TbSF (P4/nmm), Tbᵢ | ML-DD-RSH-CAM (remark: further charges may be stable; 4f levels left out) | transition level above valence band (+1/0): 2.61 eV
amorphous SiO2/HfO2 with an oxide layer of 75% Lu and 25% Cs | ML-r²SCAN (remark: a learned potential made the glass; this method failed a lab check; the HfO2 is largely crystalline) | threshold shift: -0.626 V
ordered ScTe₀.₅Se₀.₅ (P6̄m2) | ML-r²SCAN | estimated band gap: 0.00 eV
Ti2Sn3O10 (Cmm2), F on O's site | an ML model of the study of a defect (r²SCAN, against HSE06's band edges) (remark: further charges may be stable) | defect's formation energy in mid-gap, under the growth that favours it: -0.93 eV
MoO(PO4) (P-1) | ML-HSE06, on the structure from r²SCAN+U | electronic permittivity: 3.83
Cr₃Zn₂Ag₄ (P3) | ML-r²SCAN | shear modulus: 37.4 GPa
orthorhombic V₂B₃(010)/cubic SiGe(110) | ML-r²SCAN+rVV10 with HSE06 band edges (remark: this method failed a lab check) | electron barrier: 0.87 eV
Si0.78125Ge0.21875/Si0.59375Ge0.28125Sn0.125 on GaAs(110) | ML-HSE06 + SOC (remark: this method failed a lab check) | electron barrier from the first layer into the second: 0.14 eV
GaSb₀.₅As₀.₅–GaAs heterointerface on a (001) InP substrate | ML-HSE06 + SOC (remark: this method failed a lab check) | hole barrier from the first layer into the second: 0.20 eV
ScNi₃Cu₂ (P6/mmm) | ML-r²SCAN | shear modulus: 71 GPa
AgInSe2 (R-3m), Ag and In on each other's sites, charge: 0 | ML-r²SCAN | energy to exchange two nearby atoms: 0.56 eV
Ba₃Nb₂O₂(PO₄)₄ (P1̄), Cs(Ba) | ML-DD-RSH-CAM (remark: further charges may be stable) | transition level above valence band (0/-1): 2.50 eV